ML estimates for known or invented materials (not calculations).

We ran ML-r2SCAN+rVV10 shifted to the HSE06 gap on K2NpPu2S6 in C2/m and found that its estimated onset energy in excess of the band gap E_g is 0.096 eV.
We ran ML-r2SCAN shifted to the HSE06 gap on BaSr3F8 in Pm-3m and found that its estimated onset energy in excess of the band gap E_g is 0.263 eV.
We ran ML-r2SCAN shifted to the HSE06 gap on LiCl(SeO4)2 in P-1 and found that its estimated onset energy in excess of the band gap E_g is 0.383 eV.
We ran ML-r2SCAN shifted to the HSE06 gap on Fe4V2O11 in P21/c and found that its estimated onset energy in excess of the band gap E_g is 0.075 eV.
We ran ML-r2SCAN+rVV10 shifted to the HSE06 gap on Sr4N2Te in Cmcm and found that its estimated onset energy in excess of the band gap E_g is 0.303 eV.
When Cs₃SbTe₃ in P2₁3, #198 is calculated with ML-r2SCAN+rVV10 shifted to the HSE06 gap, the estimated onset energy in excess of the band gap E_g is 0.030 eV.
When Rb₂TlCl₃ in Immm, #71 is calculated with ML-r2SCAN+rVV10 shifted to the HSE06 gap, the estimated onset energy in excess of the band gap E_g is 0.074 eV.
When Cs2RbCrI6 in P-3m1 is calculated with ML-r2SCAN+U+rVV10 shifted to the HSE06 gap, the estimated onset energy in excess of the band gap E_g is 0.190 eV.
When K4PaNb3O12 in Im-3m is calculated with ML-r2SCAN shifted to the HSE06 gap, the estimated onset energy in excess of the band gap E_g is 0.333 eV.
We ran ML-r2SCAN shifted to the HSE06 gap on Li₃Zn₂Cd₂Si₄Sb₉ in I-4, #82 and found that its estimated onset energy in excess of the band gap E_g is 0.270 eV.
When Al(OH)₂Br·2H₂O in C2/c, #15 is calculated with ML-r2SCAN+rVV10 shifted to the HSE06 gap, the estimated onset energy in excess of the band gap E_g is 0.143 eV.
When Rb₆Br₅F in C2/m, #12 is calculated with ML-r2SCAN+rVV10 shifted to the HSE06 gap, the estimated onset energy in excess of the band gap E_g is 0.022 eV.
When Ba2CaZnSb2F14 in C2/c is calculated with ML-r2SCAN shifted to the HSE06 gap, the estimated onset energy in excess of the band gap E_g is 0.084 eV.
When Lu₂BiAuCCl₈ in P-3m1, #164 is calculated with ML-r2SCAN+rVV10 shifted to the HSE06 gap, the estimated onset energy in excess of the band gap E_g is 0.202 eV.
When Ca2LiF8 in P-1 is calculated with ML-r2SCAN+U shifted to the HSE06 gap, the estimated onset energy in excess of the band gap E_g is 0.026 eV.
We ran ML-r2SCAN shifted to the HSE06 gap on Na₂ScF₅ in Pnma, #62 and found that its estimated onset energy in excess of the band gap E_g is 0.097 eV.